Neither calculated nor measured, every value below is a machine-learned model's estimate of what the named method would find. Some random noise has been added.

This section concerns a film of Au(001) on TiN(001) (rock salt structure) with 11.2 C atoms per square nanometre at the interface (remark: not checked against measurements), whose impurity-modified work of separation in ML-r2SCAN is 0.1 J/m2.
ML-r2SCAN+rVV10 predicts the relaxed work of adhesion for an overlayer of Cu(001) on TaN(001) (rock salt structure) with 8.3e14 Mn atoms per square centimetre at the buried interface (remark: this method has passed no lab check, and failed one on pairs that react) to be 3.97 J/m2.
ML-r2SCAN impurity-modified work of separation for the Cu(111)/B-ended aluminium diboride-type ZrB2(0001) boundary decorated with 2/3 ML of F (remark: not checked against measurements): 0.38 J/m².
With ML-r2SCAN, the interfacial work of separation (both surfaces relaxed, impurity retained by the one that binds it more strongly) for the CoAl(110)/Hf-ended HfB2(0001) (aluminium diboride structure) interface with a sheet density of 3.5e14 F atoms per cm² (remark: not checked against measurements) is about 2.05 J/m2.
Modelling the Pd(001)/Sr-ended SrHfO3(101) (orthorhombic perovskite structure) boundary decorated with 0.22 ML of C (remark: not checked against measurements) with ML-r2SCAN, one finds that the relaxed separation work (lower of the values for leaving the impurity on the film or on the substrate) is about 1.0 J/m2.
Note that the ML-r2SCAN relaxed separation work (lower of the values for leaving the impurity on the film or on the substrate) for NiAl(110)/TiB(101) (FeB structure) with 11.5 atoms/nm² of N between film and substrate (remark: not checked against measurements) is 2.1 J/m2.
Within the ML-r2SCAN+rVV10 approximation, the relaxed work of separation for the Cr(110)/NiGe(210) (MnP structure) boundary decorated with Cl at an areal density of 13.0 nm^-2 (remark: this method has passed no lab check, and failed one on pairs that react) takes the value about 0.6 J/m2.
For the work of separation after relaxation for NiAl(110) on NiSi(111) (MnP structure) with 3.5e14 atoms/cm² of H between them (remark: not checked against measurements), the ML-r2SCAN value is about 2.20 J/m2.
When Mo-ended Mo2B(001) (CuAl2 structure) covered first with 1.5e15 P atoms per square centimetre and then with Mo(110) (remark: this method has passed no lab check, and failed one on pairs that react) is treated with ML-r2SCAN+rVV10, the relaxed work of separation (cost per unit area of detaching the film, with the impurity on the more favourable face) is about 3.6 J/m².
With the ML-r2SCAN+rVV10 functional, the interfacial work of separation for a layer of Pd(001) on a substrate of CdF2(111) (fluorite structure) with S impurities at 6.4e14 cm⁻² sandwiched between them (remark: this method failed a lab check: a work of adhesion's change between two substrates) works out to 0.5 J/m2.
The relaxed work of separation that ML-r2SCAN+rVV10 assigns to the W(110)/molybdenum disilicide-type MoSi2(101) interface with O at 13.6 atoms per nm² (remark: this method has passed no lab check, and failed one on pairs that react) is about 1.5 J/m2.
Within ML-r2SCAN, the relaxed work of separation (cost per unit area of detaching the film, with the impurity on the more favourable face) for rutile-type TiO2(110) coated with Rh(001), with 2.6e14 Zr atoms per square centimetre at the boundary (remark: not checked against measurements) comes to about 1.5 J/m2.
